Approximate values from a learned model (not first-principles results):

formula  space group  case  theory  work function [eV]
Sc₅Co(130) surface  Cmcm  -  ML-PBEsol  3.27
Nb₅B₆(110) surface  Cmmm  -  ML-r2SCAN+rVV10  4.20
Ti₈AlBi₂(110) surface  C2/m  -  ML-r2SCAN  3.91
BiAs(101̄) surface  C2/m  -  ML-r2SCAN+rVV10  4.19
Mn₃Au₄(001) surface  I4/mmm  -  ML-r2SCAN  4.58
ordered Si₀.₂₅Sn₀.₂₅Ge₀.₅(011̄2) surface  P321  -  ML-r2SCAN  4.60
Sr₂Pd₄Bi₃(100) surface  Cmce  -  ML-r2SCAN  3.67
La3ScSb5  P63/mcm  (10-10) surface  ML-r2SCAN+rVV10  3.49